Learned estimates of DFT results for real and hypothetical materials (not first-principles results):

[ML-HSE06] Ba2Zn3As2O2 (space group I4/mmm): clamped-ion dielectric permittivity ε(∞) = 7.75